Values estimated by a neural network for known or invented materials (not simulated directly)

an ML model of the study of adsorption in HSE06+D4 (starting from r²SCAN's structures) gives a (010)-oriented HfPo2 surface [Immm] an OH adsorption energy (HSE06+D4) of -0.35 eV.
an ML model of the study of adsorption in HSE06+D4 (starting from r²SCAN's structures) predicts that a (11-21)-oriented GdCuAg surface [P-62m] has an O* adsorption energy ΔE_ads (hybrid DFT, HSE06+D4) of -2.47 eV.